Estimates for ideal, clean interfaces

formula; functional; remark; work of separation per unit area [J m-2]
I4/mmm MoSi2(001) on I4/mmm In(110); surrogate r2SCAN+rVV10; -; 1.6
ScAl3(110)/PtSn2(111) interface; surrogate r2SCAN+rVV10; -; 1.9
P-62m Pd2Si(11-21) on C2/m ZnV2O6(201); surrogate r2SCAN+rVV10; this method failed a lab check: work of separation; 1
I4/m Zr5Te4(110) on P-421m BaTe3(001); surrogate r2SCAN+rVV10; this method failed a lab check: work of separation; 0.8